According to ML-r2SCAN meta-GGA, a-Si-Al-O-N (cation ratio Si:Al = 76:24, N/(N+O) = 0.14) (remark: a learned potential made the glass) has a formation energy per atom of -2.6 eV per atom.
At the ML-r2SCAN meta-GGA level, a-SiYScOx (Si:Y:Sc = 55:33:12) (remark: a learned potential made the glass) shows a formation energy per atom of -3.3 eV per atom.
According to ML-r2SCAN+D3, amorphous Ge22Te78 (remark: a learned potential made the glass) has a formation energy per atom of 0.1 eV per atom.
According to ML-r2SCAN meta-GGA, a-Si-Al-La-O-N (cation ratio Si:Al:La = 76:21:3, N/(N+O) = 0.35) (remark: a learned potential made the glass) has a formation energy per atom of -2.2 eV per atom.
At the ML-r2SCAN meta-GGA level, amorphous Al83La12Si5 oxide (remark: a learned potential made the glass) shows a formation energy per atom of -3.2 eV per atom.
According to ML-r2SCAN meta-GGA, a-SiScAlOx (Si:Sc:Al = 62:32:6) (remark: a learned potential made the glass) has a formation energy per atom of -3.1 eV per atom.
At the ML-r2SCAN+D3 level, a-Ga–Sb–Te–Se (14 at.% Ga, 14 at.% Sb, 55 at.% Te and 17 at.% Se) (remark: a learned potential made the glass) shows a formation energy per atom of -0.1 eV per atom.
According to ML-r2SCAN meta-GGA, amorphous Si76La20Sr4 oxynitride with 34% N (remark: a learned potential made the glass) has a formation energy per atom of -2.4 eV per atom.
According to ML-r2SCAN+D3, a-Bi–Te–Se (35 at.% Bi, 15 at.% Te and 50 at.% Se) (remark: a learned potential made the glass) has a formation energy per atom of -0.3 eV per atom.
According to ML-r2SCAN meta-GGA, amorphous Si48Al40Sr12 oxynitride with 23% N (remark: a learned potential made the glass) has a formation energy per atom of -2.6 eV per atom.
According to ML-r2SCAN meta-GGA, amorphous gallium aluminum lanthanum oxide (Ga0.83Al0.12La0.05O1.5) (remark: a learned potential made the glass) has a formation energy per atom of -2.4 eV per atom.
At the ML-r2SCAN meta-GGA level, a-Sc-Al-O-N (cation ratio Sc:Al = 70:30, N/(N+O) = 0.39) (remark: a learned potential made the glass) shows a formation energy per atom of -2.6 eV per atom.
According to ML-r2SCAN+D3, a-Ga–Te–Se (19 at.% Ga, 64 at.% Te and 17 at.% Se) (remark: a learned potential made the glass) has a formation energy per atom of -0.1 eV per atom.
According to ML-r2SCAN meta-GGA, amorphous Si53Y41Ti6 oxynitride with 20% N (remark: a learned potential made the glass) has a formation energy per atom of -2.9 eV per atom.
According to ML-r2SCAN meta-GGA, a-SiSrScOx (Si:Sr:Sc = 58:33:9) (remark: a learned potential made the glass) has a formation energy per atom of -3.2 eV per atom.
According to ML-r2SCAN+D3, amorphous Sb33Si21Ge10Te17Se19 (remark: a learned potential made the glass) has a formation energy per atom of 0.0 eV per atom.
At the ML-r2SCAN meta-GGA level, amorphous Si70Ir30 oxide (remark: a learned potential made the glass) shows a formation energy per atom of -2.6 eV per atom.
At the ML-r2SCAN meta-GGA level, a-Si-Y-Ti-O-N (cation ratio Si:Y:Ti = 58:36:6, N/(N+O) = 0.36) (remark: a learned potential made the glass) shows a formation energy per atom of -2.5 eV per atom.
At the ML-r2SCAN meta-GGA level, a-Si-La-O-N (cation ratio Si:La = 68:32, N/(N+O) = 0.2) (remark: a learned potential made the glass) shows a formation energy per atom of -2.8 eV per atom.
At the ML-r2SCAN meta-GGA level, amorphous Si74La10Ti9Mg7 oxide (remark: a learned potential made the glass) shows a formation energy per atom of -3.0 eV per atom.
At the ML-r2SCAN+D3 level, a-Ge–Sb–Te–Se (19 at.% Ge, 9 at.% Sb, 28 at.% Te and 44 at.% Se) (remark: a learned potential made the glass) shows a formation energy per atom of -0.1 eV per atom.
According to ML-r2SCAN meta-GGA, a-SrTaSiOx (Sr:Ta:Si = 75:16:9) (remark: a learned potential made the glass) has a formation energy per atom of -3.1 eV per atom.
At the ML-r2SCAN+D3 level, amorphous Ge35Sb10Se55 (remark: a learned potential made the glass) shows a formation energy per atom of -0.1 eV per atom.
According to ML-r2SCAN meta-GGA, a-Si-Mg-O-N (cation ratio Si:Mg = 98:2, N/(N+O) = 0.31) (remark: a learned potential made the glass) has a formation energy per atom of -2.2 eV per atom.